Machine-learning estimates, not calculations

When the ($\mathrm{F_{i}}$ + $\mathrm{Li_{i}}$) complex in wurtzite GaN [P6$_3$mc] is calculated with surrogate HSE (remark: shallow levels aren't counted), the (2+/0) level relative to the valence band maximum is 0.28 eV. We ran surrogate HSE on P on O's site next to Ti on Hf's site in monoclinic HfO2 [P21/c] and found that its complex binding energy (> 0 is attractive) for ($\mathrm{P_{O}}$-$\mathrm{Ti_{Hf}}$)$^{7+}$ from $\mathrm{P_{O}}^{7+}$ + $\mathrm{Ti_{Hf}}^{0}$ is 1.13 eV.